Machine-learning estimates, not calculations

Zr(0001) on Sc2Si2O7(110) (thortveitite structure) by estimated r2SCAN+rVV10 (remark: this method failed a lab check: a work of adhesion's change between two substrates) → work of separation 1.6 J/m2
film of Pb(001) on YTaO$_{4}$($\bar{1}$11) by estimated r2SCAN+rVV10 (remark: this method failed a lab check: a work of adhesion's change between two substrates) → work of separation 0.4 J/m2
film of cubic YB$_{6}$(110) on cubic LaSn$_{3}$(110) by estimated r2SCAN+rVV10 → work of separation 1.7 J/m2
film of orthorhombic BaAg$_{2}$(011) on cubic NaBr(100) by estimated r2SCAN+rVV10 (remark: this method failed a lab check: work of separation) → work of separation 0.4 J/m2
film of monoclinic Nb$_{6}$C$_{5}$(11$\bar{1}$) on α-Ti$_{3}$AlC$_{2}$(0001) by estimated r2SCAN+rVV10 → work of separation 4 J/m2
film of hexagonal AcCl$_{3}$(10$\bar{1}$0) on tetragonal ZnF$_{2}$(100) by estimated r2SCAN+rVV10 → work of separation 0.8 J/m2
film of hexagonal Hf$_{5}$Al$_{3}$N(10$\bar{1}$1) on rhombohedral KPrS$_{2}$(10$\bar{1}$4) by estimated r2SCAN+rVV10 (remark: this method failed a lab check: work of separation) → work of separation 1.3 J/m2
film of tetragonal Nb$_{5}$Si$_{3}$(110) on CsCl-type NdHg(100) by estimated r2SCAN+rVV10 → work of separation 3 J/m2
film of tetragonal CuAu(101) on tetragonal Ti$_{5}$Si$_{4}$(001) by estimated r2SCAN+rVV10 → work of separation 3.1 J/m2
film of rhombohedral Y$_{2}$C(0001) on rhombohedral Sr$_{2}$NBr(10$\bar{1}$4) by estimated r2SCAN+rVV10 (remark: this method failed a lab check: work of separation) → work of separation 0.5 J/m2
film of spinel Mg$_{2}$GeO$_{4}$(110) on pyrite-type PtAs$_{2}$(110) by estimated r2SCAN+rVV10 → work of separation 1.6 J/m2
film of cubic LuRh$_{2}$(111) on MAX-phase Zr$_{2}$InN(0001) by estimated r2SCAN+rVV10 → work of separation 4.8 J/m2
film of Al(111) on RuO$_{2}$(110) by estimated r2SCAN+rVV10 (remark: this method has passed no lab check, and failed one on pairs that react) → work of separation 3.5 J/m2
film of fcc Ag(110) on hexagonal La$_{10}$Si$_{8}$O$_{3}$(10$\bar{1}$0) by estimated r2SCAN+rVV10 → work of separation 1.9 J/m2
R-3m Ba3As2O8(0001) on P63/mmc Na3As(10-10) by estimated r2SCAN+rVV10 → work of separation 0.6 J/m2
film of cubic Si(110) on cubic C(111) by estimated r2SCAN+rVV10 → work of separation 4.8 J/m2
film of hexagonal SrIn$_{2}$P$_{2}$(10$\bar{1}$0) on tetragonal AlInAs$_{2}$(100) [zincblende (110)] by estimated r2SCAN+rVV10 → work of separation 0.9 J/m2
film of rock-salt ThP(100) on cubic V$_{3}$Sn(110) by estimated r2SCAN+rVV10 → work of separation 3.1 J/m2
Fm-3m Al(111) on I-42d CuGaSe2(101) by estimated r2SCAN+rVV10 (remark: this method failed a lab check: work of separation) → work of separation 0.9 J/m2
film of cubic Mg$_{2}$Ge(110) on rhombohedral BiAlO$_{3}$(11$\bar{2}$0) by estimated r2SCAN+rVV10 → work of separation 2 J/m2
film of cubic RbF(100) on orthorhombic BaH$_{2}$(100) by estimated r2SCAN+rVV10 → work of separation 0.4 J/m2
film of cubic LaB$_{6}$(111) on orthorhombic AgCu$_{2}$PS$_{4}$(110) by estimated r2SCAN+rVV10 (remark: this method failed a lab check: work of separation) → work of separation 0.9 J/m2
film of orthorhombic Ru$_{4}$Si$_{3}$(010) on tetragonal CoSn$_{2}$(110) by estimated r2SCAN+rVV10 → work of separation 2.6 J/m2
film of Pt$_{3}$Sn(111) on NiGe(011) by estimated r2SCAN+rVV10 (remark: this method has passed no lab check, and failed one on pairs that react) → work of separation 2.6 J/m2
film of hexagonal Co(0001) on cubic Rb$_{2}$Te(110) by estimated r2SCAN+rVV10 (remark: this method failed a lab check: work of separation) → work of separation 0.8 J/m2
P63/mmc MnSb(10-11) on Cmcm CaSO4(100) by estimated r2SCAN+rVV10 (remark: this method failed a lab check: work of separation) → work of separation 0.5 J/m2
film of tetragonal W$_{5}$Si$_{3}$(100) on CrB-type NiB(111) by estimated r2SCAN+rVV10 → work of separation 2.8 J/m2
film of fcc Cu(100) on trigonal Ta$_{2}$C(01$\bar{1}$1) by estimated r2SCAN+rVV10 → work of separation 3.5 J/m2
film of fcc Al(111) on cubic V$_{3}$Si(111) by estimated r2SCAN+rVV10 → work of separation 3.4 J/m2
Fd-3m LuRh2(110) on Im-3m V(110) by estimated r2SCAN+rVV10 → work of separation 5.2 J/m2
film of orthorhombic Nb$_{2}$B$_{3}$(010) on tetragonal NiF$_{2}$(110) by estimated r2SCAN+rVV10 (remark: this method failed a lab check: work of separation) → work of separation 1.3 J/m2
F-43m GaAs(111)A on P-421m BaS3(100) by estimated r2SCAN+rVV10 → work of separation 1 J/m2